Surrogate-model predictions

When F occupying one As site and interstitial As on neighbouring sites in zinc-blende GaAs [F-43m] is calculated with estimated HSE06 (remark: shallow levels aren't counted), the energy of the +1/0 transition above the valence band top is 0.86 eV.
We ran estimated HSE06 on C migration by the interstitial mechanism in GeO2 [P3121] (α-quartz, charge +4) and found that its diffusion barrier is 1.33 eV.
When a complex of substitutional Te on the O site and a vacancy on the Hf sublattice at nearest-neighbour separation in polar orthorhombic HfO2 [Pca21] is calculated with ML-estimated HSE06 (remark: shallow levels aren't counted), the transition level above valence band (0/-2) is 2.6 eV.
When substitutional Ta on the Ga site and one Sr atom in place of a host Ga atom on neighbouring sites in β-Ga2O3 is calculated with ML-estimated HSE06, the binding energy of the pair in charge state -1 is 0.16 eV.
We ran surrogate HSE06 on the Cl_N-C_i complex in sinoite (Si2N2O) and found that its complex binding energy for total charge -1 is 2.28 eV.
We ran ML-HSE06 on the C_N-W_B complex in h-BN [P63/mmc] and found that its binding energy of the complex formed via C_N(0) + W_B(+1) → C_N–W_B(+1) is 2.71 eV.
We ran estimated HSE06 on sulfur on the arsenic site next to a Fe_i interstitial in cubic BAs [F-43m] (remark: shallow levels aren't counted) and found that its ε(+2/+1) − E_V is 0.26 eV.
We ran surrogate HSE06 on the Si_O substitutional defect adjacent to the S-on-O substitution in wurtzite BeO (remark: shallow levels aren't counted) and found that its location of ε(+2/+1) above the valence band edge is 3.23 eV.
When Al at a La site paired with Zn at a La site in hexagonal La2O3 [P-3m1] is calculated with surrogate HSE06, the stabilization energy of the pair in Al_La(0) + Zn_La(-1) → Al_La–Zn_La(-1) is 0.28 eV.
When the first-neighbour pair formed by C on the Ca sublattice and S substituting for F in fluorite CaF2 is calculated with surrogate HSE06 (remark: shallow levels aren't counted), the transition level below conduction band (+1/-1) is 3.57 eV.
We ran ML-HSE06 on a complex of Ca substituting for Sn and Mg replacing a Sn atom in rutile SnO2 and found that its neutral-state association energy is 1.79 eV.
When the 1NN complex of interstitial Co with Mg on the Mo sublattice in bulk 2H-MoS2 is calculated with ML-estimated HSE06, the stabilization energy of the pair in Mg_Mo(-1) + Co_i(+1) → Mg_Mo–Co_i(0) is 0.95 eV.
When the first-neighbour pair formed by the Ge_Ti substitutional defect and the Mo_Sr substitutional defect in tetragonal SrTiO3 is calculated with ML-estimated HSE06 (remark: shallow levels aren't counted), the location of ε(+1/0) above the valence band edge is 3.21 eV.
When the O_Te-V_Te pair carrying total charge 0 in ZnTe [F-43m] (zinc-blende) is calculated with ML-predicted HSE06, the migration barrier is 2.07 eV.
We ran ML-r2SCAN on In atom at an interstitial site carrying total charge -1 in silicon and found that its activation energy for migration is 1.04 eV.
When the nearest-neighbour pair of Al occupying one Si site and Zn occupying one Si site in α-quartz SiO2 is calculated with surrogate HSE06, the binding energy (positive if they attract) (Al_Si(-1) + Zn_Si(-1) → Al_Si–Zn_Si(-2)) is -0.3 eV.